Neural-network predictions for known or invented materials:

ML-PBE0 run on SrCuHf7O16 in P1, no. 1 finished: largest atomic moment = 0.74 μB
ML-PBEsol run on Cu3Mo2O8 in Pm, no. 6 finished: largest atomic moment = 0.362 μB
ML-r2SCAN+U run on CaMnF6 in P21/m, no. 11 finished: largest atomic moment = 2.47 μB
ML-r²SCAN run on FeCo3Sc2 in P-3m1, no. 164 finished: largest atomic moment = 2.97 μB